Predictions of a model fitted to DFT for materials that may not exist (not simulated directly):

The Na$_\text{i}$ defect in Na$_2$UO$_4$ (I4/mmm) was studied in ML-r2SCAN with HSE06 band edges (remark: further charges may be stable), where its transition level ε(0/+) measured from the VBM equals 2.94 eV. The Nb$_\text{Ta}$ defect in Sr$_2$TaN$_3$ (C2/c) was studied in ML-r2SCAN with HSE06 band edges (remark: further charges may be stable), where its transition level ε(0/+) measured from the VBM equals 0.17 eV. Nd on Ti's site in Nd6Ti6CO23 (Cc) was studied in ML-DD-RSH-CAM (remark: further charges may be stable; 4f levels left out), where its transition level ε(0/+) measured from the VBM equals 1.28 eV. Within ML-hybrid DFT (HSE06), the Sb$_\text{Ge}$ defect in Dy$_3$CuGeSe$_7$ (P6$_3$) (remark: further charges may be stable; 4f levels left out) is found to have a transition level ε(0/+) measured from the VBM of 1.20 eV. A vanadium dopant on a Ga site in RuGa$_2$ (Fddd) was studied in ML-DD-RSH-CAM (remark: further charges may be stable), where its transition level ε(0/+) measured from the VBM equals 0.01 eV. S on Cd's site in Cd2SeS (P-4m2) was studied in ML-hybrid DFT (HSE06) (remark: further charges may be stable), where its transition level ε(0/+) measured from the VBM equals 0.49 eV. Sb replacing Ge in Li2ZnGeS4 (I-42m) was studied in ML-hybrid DFT (HSE06) (remark: further charges may be stable), where its transition level ε(0/+) measured from the VBM equals 2.06 eV. The N$_\text{O}$ defect in SrSnTeO$_6$ (P312) was studied in ML-hybrid DFT (HSE06) (remark: further charges may be stable), where its transition level ε(0/+) measured from the VBM equals 1.22 eV. Within ML-DFT (r2SCAN), the La$_\text{B}$ defect in BN (P6$_3$/mmc) (remark: further charges may be stable) is found to have a transition level ε(0/+) measured from the VBM of 0.82 eV. The Ca$_\text{Mg}$ defect in Sr$_3$Mg$_2$Cu$_2$As$_4$ (P$\bar{3}$m1) was studied in ML-r2SCAN with HSE06 band edges (remark: further charges may be stable), where its transition level ε(0/+) measured from the VBM equals 0.01 eV. Within ML-hybrid DFT (HSE06), the P$_\text{i}$ defect in Ba$_2$MgP$_2$ (Cmc2$_1$) (remark: further charges may be stable) is found to have a transition level ε(0/+) measured from the VBM of 0.75 eV. The O$_\text{N}$ defect in CaCN$_2$ (R$\bar{3}$m) was studied in ML-DD-RSH-CAM (remark: further charges may be stable), where its transition level ε(0/+) measured from the VBM equals 4.16 eV. Within ML-hybrid DFT (HSE06), the Cu$_\text{Y}$ defect in Y$_2$WO$_6$ (Pmn2$_1$) (remark: further charges may be stable) is found to have a transition level ε(0/+) measured from the VBM of 0.55 eV. Within ML-DD-RSH-CAM, the Sn$_\text{In}$ defect in CdIn$_4$P$_4$Se (R3m) (remark: further charges may be stable) is found to have a transition level ε(0/+) measured from the VBM of 1.36 eV. Si vacancy in Ba2GaSiP (P21/m) was studied in ML-r2SCAN+rVV10 with HSE06 band edges (remark: further charges may be stable), where its transition level ε(0/+) measured from the VBM equals 0.30 eV. Within ML-hybrid DFT (HSE06), the Cr$_\text{Te}$ defect in Ag$_2$CdSiTe$_4$ (I$\bar{4}$2m) (remark: further charges may be stable) is found to have a transition level ε(0/+) measured from the VBM of 0.01 eV. Within ML-hybrid DFT (HSE06), the C$_\text{O}$ defect in In(SeO$_3$)(OH) (P$\bar{1}$) (remark: further charges may be stable) is found to have a transition level ε(0/+) measured from the VBM of 2.90 eV. The V$_\text{O}$ defect in CsNa$_4$TaO$_5$ (P$\bar{1}$) was studied in ML-DD-RSH-CAM (remark: further charges may be stable), where its transition level ε(0/+) measured from the VBM equals 5.04 eV. Within ML-hybrid DFT (HSE06), the F$_\text{i}$ defect in Li$_2$LaGdF$_8$ (I$\bar{4}$) (remark: further charges may be stable) is found to have a transition level ε(0/+) measured from the VBM of 0.97 eV. Within ML-r2SCAN with HSE06 band edges, the Tm$_\text{Cd}$ defect in Cd$_2$SnSiP$_4$ (I$\bar{4}$) (remark: further charges may be stable; 4f levels left out) is found to have a transition level ε(0/+) measured from the VBM of 1.86 eV. The La$_\text{Ba}$ defect in BaBeO$_2$ (Fmmm) was studied in ML-hybrid DFT (HSE06) (remark: further charges may be stable), where its transition level ε(0/+) measured from the VBM equals 4.68 eV. Within ML-hybrid DFT (HSE06), Ge on Cu's site in BaCu2GeS4 (P3121) (remark: further charges may be stable) is found to have a transition level ε(0/+) measured from the VBM of 1.65 eV. Within ML-DD-RSH-CAM, the V$_\text{P}$ defect in Ba$_4$In$_3$SiP$_7$ (P$\bar{1}$) (remark: further charges may be stable) is found to have a transition level ε(0/+) measured from the VBM of 1.23 eV. La on Ba's site in Ba2GaGeN (P21/m) was studied in ML-r2SCAN+rVV10 with HSE06 band edges (remark: further charges may be stable), where its transition level ε(0/+) measured from the VBM equals 0.35 eV.